Learned estimates of DFT results for materials that may not exist (not simulated directly):

amorphous Sb54Nb30Sc16 oxide by ML-r2SCAN meta-GGA (remark: a learned potential made the glass) → estimated electronic band gap taking tail states into account 2.9 eV
glassy GaSiTeSe (atomic ratio Ga:Si:Te:Se = 23:4:37:36) by ML-HSE06 hybrid DFT (remark: a learned potential made the glass) → estimated band gap excluding tail states 1.6 eV
amorphous Sb16As16Ge22Ga46 by ML-r²SCAN+D3 (remark: a learned potential made the glass) → estimated band gap excluding tail states 1.4 eV
amorphous Ge38Sb4Si6Se43S9 by ML-r²SCAN+D3 (remark: a learned potential made the glass) → estimated band gap excluding tail states 1.6 eV